Provenance: each value below was estimated by a machine-learned model emulating the named method, and none was calculated or measured. Some random noise has been added.

Within the ML-estimated DFT-HSE06 approximation, the association energy for neutral defects (positive = bound) for interstitial Na neighboring a C-for-Ge substitution (Na_i–C_Ge) in zinc-blende SiGe (F-43m, modeled as an ordered alloy) takes the value about -0.33 eV.
For the Fe-Pt pair (Fe_Ge–Pt_i) in zinc-blende SiGe (atomically ordered alloy), we find the ML-estimated DFT-HSE06 complex binding energy (positive if bound) for neutral defects to be 2.0 eV.
This section concerns Fe_i–F_i in zincblende Si0.5Ge0.5 (compositionally ordered alloy), whose binding energy E_b (neutral pair from neutral constituents, energy cost of separating the pair) in ML-estimated DFT-HSE06 is 0.84 eV.
With ML-estimated DFT-HSE06, the E_bind (neutral defects, positive = bound) for a Sc–In defect pair (ScSi–InSi) in diamond cubic Si is 0.6 eV.
For a nearest-neighbor Zr_Si–S_i pair in diamond cubic Si (Fd-3m, No. 227), we find the ML-estimated DFT-HSE06 complex binding energy (> 0 is attractive) for neutral defects to be 2.05 eV.
Method: ML-estimated DFT-HSE06; property: incremental interstitial binding energy; structure: the complex formed when the Ti interstitial joins a vacancy decorated with two In on adjacent substitutional sites in Ge (germanium) (remark: all defects neutral); value: 2.2 eV.
